Properties predicted by machine learning for materials that may not exist

Calculations on Sr0.5Pb0.5TiO3/KTa0.5Nb0.5O3 on LSAT(001) with an ML model of a dielectric-dependent hybrid with spin–orbit coupling (remark: this method failed a lab check) yield a CBO (KTa<sub>0.5</sub>Nb<sub>0.5</sub>O<sub>3</sub> relative to Sr<sub>0.5</sub>Pb<sub>0.5</sub>TiO<sub>3</sub>) of -0.40 eV.
With ML-r²SCAN, we obtain for Hf2AlN (space group R-3m) a bulk elastic modulus of 160 GPa.
Calculations on Ca<sub>3</sub>MgO<sub>4</sub> (space group Pm-3m) with ML-HSE yield a high-frequency dielectric constant of 3.37.
Calculations on zirconium trisulfide monolayer/osmium(0001) with ML-r²SCAN+rVV10 yield an ideal work of separation (unrelaxed) of 2.80 J/m².
With ML-r²SCAN+rVV10, we obtain for SrBaAs<sub>2</sub>At<sub>2</sub>O<sub>4</sub> (space group P-1) an electron effective mass of 1.39 mₑ.
With ML-r²SCAN, we obtain for MgSr<sub>5</sub>Ba<sub>4</sub>Te<sub>11</sub>Se (space group R3m) an estimated E<sub>gap</sub> of 0.05 eV.
With ML-r²SCAN, we obtain for Au<sub>7</sub>Sr<sub>4</sub>Sb<sub>2</sub> (space group R-3m) a shear modulus of 18.8 GPa.
With ML-HSE06 with spin–orbit coupling, we obtain for the Zn<sub>x</sub>Cd<sub>1−x</sub>Se (x = 0.25)/MgS<sub>0.1875</sub>Se<sub>0.75</sub>Te<sub>0.0625</sub> interface, coherently strained to (001)-oriented InP (remark: this method failed a lab check) a VBO (Zn<sub>0.25</sub>Cd<sub>0.75</sub>Se relative to MgS<sub>0.1875</sub>Se<sub>0.75</sub>Te<sub>0.0625</sub>) of 0.60 eV.
Calculations on an ErGa<sub>3</sub> contact to gallium nitride (10-10) with ML-r²SCAN with HSE06 band edges (remark: this method failed a lab check; 4f levels left out) yield an electron injection barrier of 0.78 eV.
With ML-r²SCAN+rVV10 with HSE06 band edges, we obtain for osmium(0001) on a Ti-terminated lead titanate (100) (tetragonal perovskite structure) substrate an electron injection barrier of 0.81 eV.
Calculations on the (100) surface of NdSBr (space group P21/c) (from the bulk band edges) with ML-HSE (remark: 4f levels left out) yield an ionisation energy of 7.11 eV.
With ML-DD-RSH-CAM, we obtain for a H interstitial in Ti<sub>3</sub>Ca<sub>2</sub>O<sub>8</sub> (space group C2/m) (remark: further charges may be stable) a (+/0) donor level above the valence band of 4.59 eV.
Calculations on C<sub>18</sub>H<sub>10</sub>N<sub>2</sub>S<sub>2</sub> (space group Pmn2<sub>1</sub>) (temperature: 300) with ML-r²SCAN+rVV10 yield an average lattice thermal conductivity κ<sub>L</sub> at 300 K without isotope scattering (Boltzmann transport equation, r2SCAN) of 1.93 W/(m·K).
Calculations on amorphous Hf73Al17Zr5Si5 oxide with ML-r²SCAN+rVV10 (remark: a learned potential made the glass) yield a material density of 8.12 g/cm^3.
Calculations on Fr2LiNbS4 (space group P-1) with ML-HSE yield a high-frequency dielectric constant of 3.73.
With an ML model of a dielectric-dependent hybrid with spin–orbit coupling, we obtain for the β-Ga<sub>2</sub>O<sub>3</sub>/β-AlGaO<sub>3</sub> interface, coherently strained to (010)-oriented β-Al<sub>1.25</sub>In<sub>0.25</sub>Ga<sub>0.5</sub>O<sub>3</sub> (remark: this method failed a lab check) a VBO (β-Ga<sub>2</sub>O<sub>3</sub> relative to β-AlGaO<sub>3</sub>) of 0.01 eV.
Calculations on the (10-10) surface of BaHg3 (space group P63/mmc) with ML-r²SCAN yield a work function Φ of 3.14 eV.
Calculations on the (001) surface of SnAsSe (space group Pnna) (from the bulk band edges) with ML-r²SCAN+rVV10 yield an ionisation energy of 5.77 eV.
With ML-r²SCAN+rVV10 with HSE06 band edges, we obtain for Sb<sub>2</sub>AsS<sub>2</sub>(20-1) contacted by ditungsten carbide (010) (remark: this method failed a lab check) an electron injection barrier of 0.38 eV.
Calculations on N incorporated on the O sublattice in AlGeO<sub>3</sub> (space group P-31m) (optimal growth conditions for forming the defect) with ML-r²SCAN with HSE06 band edges (remark: further charges may be stable) yield an E<sub>form</sub> (E<sub>F</sub> at midgap) of 3.09 eV.
With ML-r²SCAN, we obtain for glassy Se<sub>56</sub>Ge<sub>23</sub>Ga<sub>21</sub> (remark: a learned potential made the glass) a static k value of 14.9.
Calculations on the β-(In<sub>x</sub>Ga<sub>1−x</sub>)<sub>2</sub>O<sub>3</sub> (x = 0.25)/β-(Al<sub>x</sub>Ga<sub>1−x</sub>)<sub>2</sub>O<sub>3</sub> (x = 0.125) interface, coherently strained to (010)-oriented β-Al<sub>0.5</sub>In<sub>0.25</sub>Ga<sub>1.25</sub>O<sub>3</sub> with an ML model of a dielectric-dependent hybrid with spin–orbit coupling (remark: this method failed a lab check) yield a CBO (β-Al<sub>0.25</sub>Ga<sub>1.75</sub>O<sub>3</sub> relative to β-In<sub>0.5</sub>Ga<sub>1.5</sub>O<sub>3</sub>) of 0.70 eV.
With ML-r²SCAN+D3, we obtain for glassy Te<sub>69</sub>Se<sub>16</sub>As<sub>15</sub> (remark: a learned potential made the glass) a formation energy per atom of 0.10 eV/atom.
With ML-r²SCAN, we obtain for Ru<sub>5</sub>Gd<sub>2</sub>Ac<sub>6</sub> (space group Pmm2) a ħω_p of 2.20 eV.
Calculations on Ir in Al at 650 K with ML-r²SCAN yield a ΔG<sub>seg</sub> at grain boundaries of -0.63 eV.
With ML-r²SCAN with HSE06's shift, we obtain for glassy ZrO<sub>2</sub>–Y<sub>2</sub>O<sub>3</sub>–La<sub>2</sub>O<sub>3</sub> (75 mol% ZrO<sub>2</sub>, 21.9 mol% Y<sub>2</sub>O<sub>3</sub>, 3.1 mol% La<sub>2</sub>O<sub>3</sub>) (remark: a learned potential made the glass; this method failed a lab check) an estimated E<sub>Tauc</sub> of 5.22 eV.
With ML-r²SCAN, we obtain for the (11-20) surface of Pb<sub>21</sub>Ni<sub>3</sub>Na<sub>2</sub>K<sub>2</sub>I<sub>40</sub> (space group R-3) an ionisation energy of 5.59 eV.
With ML-r²SCAN, we obtain for Ca4TbTaSnO9 (space group P64) a bulk elastic modulus of 92 GPa.
Calculations on Li<sub>3</sub>B<sub>2</sub>Ge<sub>6</sub> (space group Fmm2) with ML-r²SCAN yield an intrinsic resistivity at 300 K of 29.1 μΩ·cm.
With ML-r²SCAN on a learned potential's paths, we obtain for Cu vacancy hopping in GdCuO<sub>2</sub> (space group R-3m) (ion charge: 1, path: the easiest) a diffusion barrier of 1.41 eV.
With ML-r²SCAN+U, we obtain for Ca6Co3Ni5Ge12MoO42 (space group C2) (remark: without LO-TO splitting) a top zone-centre optical mode of 852 cm-1.
Calculations on glassy SiO<sub>2</sub>–Ta<sub>2</sub>O<sub>5</sub>–ZrO<sub>2</sub> (72.4 mol% SiO<sub>2</sub>, 22.7 mol% Ta<sub>2</sub>O<sub>5</sub>, 4.9 mol% ZrO<sub>2</sub>) with ML-r²SCAN+rVV10 (remark: a learned potential made the glass) yield an E of 70 GPa.